Estimates, from a fitted model

For each compound: ML-estimated elastic modulus E [gigapascals]; ML-estimated hardness [GPa]; ML-estimated volume per atom V₀ [Å³/atom]
Sr9W3Cl2O25 | 85 3.52 14.65
BaB4H20N2 | 18.0 1.38 9.81
TiTaCN | 471 20.8 10.33